Machine-learning estimates, not calculations

Crystal	Theory	Remark	Result
Pm-3m HoRh(100) on P4/mmm CoPt(101)	ML-predicted r2SCAN+rVV10	-	work per unit area to separate the interface into two free surfaces 3.93 J m-2
Pnma CaZrO3(010) on R-3m Al4C3(0001)	ML-predicted r2SCAN+rVV10	-	work per unit area to separate the interface into two free surfaces 1.49 J m-2
Zn(0001) deposited on MgGeN2(100)	ML-predicted r2SCAN+rVV10	this method failed a lab check: work of separation	work per unit area to separate the interface into two free surfaces 1.52 J m-2
Pd2B(101) deposited on TaN(10-10) [P-6m2]	ML-predicted r2SCAN+rVV10	-	work per unit area to separate the interface into two free surfaces 1.54 J m-2
Fd-3m ZrW2(111) on P6322 Ni3N(0001)	ML-predicted r2SCAN+rVV10	-	work per unit area to separate the interface into two free surfaces 5.48 J m-2
V3Sb(100) deposited on CoPt(100)	ML-predicted r2SCAN+rVV10	-	work per unit area to separate the interface into two free surfaces 4.47 J m-2
Be(0001) on NbB(111) (CrB structure)	ML-predicted r2SCAN+rVV10	this method has passed no lab check, and failed one on pairs that react	reversible work per unit area to separate the interface into two free surfaces 3.67 J m-2
MoSi2(110) deposited on PtO2(010)	ML-predicted r2SCAN+rVV10	this method failed a lab check: work of separation	work per unit area to separate the interface into two free surfaces 3.33 J m-2
orthorhombic SrZrO3(010) deposited on RbGeI3(100)	ML-predicted r2SCAN+rVV10	-	work per unit area to separate the interface into two free surfaces 0.7 J m-2
BaPd(111) deposited on CdCl2(0001)	ML-predicted r2SCAN+rVV10	this method failed a lab check: work of separation	work per unit area to separate the interface into two free surfaces 0.4 J m-2
SrRuO3(010) deposited on HoS(100)	ML-predicted r2SCAN+rVV10	-	work per unit area to separate the interface into two free surfaces 4.39 J m-2
Si(100) deposited on MgH2(100)	ML-predicted r2SCAN+rVV10	-	work per unit area to separate the interface into two free surfaces 1.13 J m-2
MoC(10-10) deposited on TaN(10-11) [P-6m2]	ML-predicted r2SCAN+rVV10	-	work per unit area to separate the interface into two free surfaces 5.22 J m-2
NiB(010) deposited on MoN(10-10)	ML-predicted r2SCAN+rVV10	-	work per unit area to separate the interface into two free surfaces 3.02 J m-2
P4/mmm TiAl(110) on F-43m AlAs(110)	ML-predicted r2SCAN+rVV10	this method failed a lab check: work of separation	work per unit area to separate the interface into two free surfaces 1.79 J m-2
Pmna PdP2O6(010) on F-43m ZnTe(110)	ML-predicted r2SCAN+rVV10	-	work per unit area to separate the interface into two free surfaces 0.42 J m-2
IrSi(011) deposited on LiPd(0001)	ML-predicted r2SCAN+rVV10	-	work per unit area to separate the interface into two free surfaces 2.8 J m-2
Nb(111) deposited on LuRh2(111)	ML-predicted r2SCAN+rVV10	-	work per unit area to separate the interface into two free surfaces 4.59 J m-2
Fd-3m Bi2Ru2O7(100) on I4/mcm Fe2B(211)	ML-predicted r2SCAN+rVV10	-	work per unit area to separate the interface into two free surfaces 1.57 J m-2
Pb(100) deposited on Zr2InN(10-10)	ML-predicted r2SCAN+rVV10	-	work per unit area to separate the interface into two free surfaces 1.26 J m-2
Ho(0001) deposited on ZnO(0001)A	ML-predicted r2SCAN+rVV10	this method failed a lab check: work of separation	work per unit area to separate the interface into two free surfaces 4.02 J m-2
FeNi3(111) deposited on Ti8C5(01-12)	ML-predicted r2SCAN+rVV10	-	work per unit area to separate the interface into two free surfaces 3.88 J m-2
Ti2N(110) deposited on V(110)	ML-predicted r2SCAN+rVV10	-	work per unit area to separate the interface into two free surfaces 3.95 J m-2
P63/mmc ScTe(10-10) on P-6m2 MoP(10-11)	ML-predicted r2SCAN+rVV10	-	work per unit area to separate the interface into two free surfaces 1.49 J m-2
V(110) on baddeleyite-structured ZrO2(111)	ML-predicted r2SCAN+rVV10	this method failed a lab check: a work of adhesion's change between two substrates	reversible work per unit area to separate the interface into two free surfaces 2.5 J m-2
Pm-3n Nb3Sn(100) on Fd-3m Y2Ti2O7(100)	ML-predicted r2SCAN+rVV10	this method failed a lab check: work of separation	work per unit area to separate the interface into two free surfaces 1.68 J m-2
HfB2(11-20) deposited on TlInSe2(100)	ML-predicted r2SCAN+rVV10	this method failed a lab check: work of separation	work per unit area to separate the interface into two free surfaces 1.45 J m-2
PdGe(111) deposited on FePt(001)	ML-predicted r2SCAN+rVV10	-	work per unit area to separate the interface into two free surfaces 3.88 J m-2
YSb(100) deposited on Au(100)	ML-predicted r2SCAN+rVV10	-	work per unit area to separate the interface into two free surfaces 1.74 J m-2
NbGa3(101) deposited on Mo2C(010)	ML-predicted r2SCAN+rVV10	-	work per unit area to separate the interface into two free surfaces 4.06 J m-2
MnSb(10-10) deposited on Ti3AlN(111)	ML-predicted r2SCAN+rVV10	-	work per unit area to separate the interface into two free surfaces 2.54 J m-2
NbRu(101) deposited on Hf3AlN(010)	ML-predicted r2SCAN+rVV10	-	work per unit area to separate the interface into two free surfaces 4.52 J m-2